At the ML model of a dielectric-dependent hybrid + spin-orbit coupling level, the β-Al0.75In0.25GaO3/β-Al0.5In0.25Ga1.25O3 heterojunction grown on β-Ga2O3(001) (remark: this method failed a lab check) shows a CBM of β-Al0.5In0.25Ga1.25O3 relative to β-Al0.75In0.25GaO3 of -0.2 eV.

At the ML model of a dielectric-dependent hybrid + spin-orbit coupling level, the β-AlIn0.25Ga0.75O3/β-Al0.5In0.5GaO3 heterojunction grown on β-AlGaO3(010) (remark: this method failed a lab check) shows a CBM of β-Al0.5In0.5GaO3 relative to β-AlIn0.25Ga0.75O3 of -0.8 eV.